Machine-learning estimates, not calculations

1. 4H-SiC, complex of Au on the Si site and Si on the C site: surrogate HSE06 (remark: shallow levels aren't counted) transition level below conduction band (+2/+1) 2.92 eV
2. HfSiO4 (I41/amd), Mg_Si-W_Si complex: ML-estimated HSE06 binding energy (positive if they attract) (Mg_Si(-1) + W_Si(+2) → Mg_Si–W_Si(+1)) 0.88 eV
3. bixbyite Sc2O3, C replacing an O atom paired with In replacing a Sc atom: surrogate HSE06 Fermi-level-dependent binding energy at mid-gap 0.58 eV
4. β-gallia, pair made of a vanadium interstitial defect and a germanium substitutional on gallium: ML-HSE06 (remark: shallow levels aren't counted) charge-state transition level (+4/+3) referenced to the VBM 1.67 eV